Estimates, from a fitted model

# ML-estimated enthalpy of formation [eV/atom]; ML-estimated θ_D [kelvins]; ML-estimated thermal conductivity [W/(cm K)]; ML-estimated melting point [K]
Mo<sub>4</sub>Cu<sub>3</sub> is 0.08 420 0.30 1600
silver(III) fluoride is -1.0 212 0.023 500
AuPt3 is 0.04 224 0.53 1700
Bi<sub>2</sub>AgSe<sub>3</sub>Br is -0.39 156 0.0037 870
BiHg<sub>3</sub>S<sub>4</sub> is -0.25 140 0.0056 860
Fd-3m Zr<sub>2</sub>Er<sub>2</sub>S<sub>7</sub> is -2.0 315 0.010 1800
Rh4S is -0.11 319 0.12 1600
SrGeN<sub>2</sub> is -0.79 402 0.068 1800
Ba0.25Sr0.75O2 is -2.2 365 0.015 1500
Zn4SnO6 is -1.8 432 0.069 1800
As4O7 is -1.4 255 0.025 610
Eu<sub>9</sub>Rb<sub>2</sub>O<sub>3</sub>F<sub>23</sub> is -3.9 307 0.021 1500
ON<sub>3</sub> is 0.37 206 0.028 210
P2<sub>1</sub>/c MoCa<sub>3</sub>O<sub>6</sub> is -2.9 515 0.028 2300
Mo<sub>2</sub>Ba<sub>3</sub>N<sub>6</sub> is -0.9 289 0.035 1600
NaAs is -0.40 242 0.014 860
Co<sub>0.9</sub>Mn<sub>0.1</sub>Cr<sub>2</sub>O<sub>4</sub> is -2.1 572 0.08 2300
InKO<sub>2</sub> is -1.9 415 0.059 1800
YbSn2 is -0.61 205 0.19 1200
BaIrS3 is -1.2 235 0.016 1600
tristrontium dinitride is -0.70 292 0.024 1500
P-1 PH<sub>3</sub>CuO<sub>5</sub> is -1.5 424 0.029 780
Al<sub>3.89</sub>C<sub>2.17</sub>N<sub>0.83</sub> is -0.56 793 0.12 2100
Ca3C is -0.16 263 0.24 1200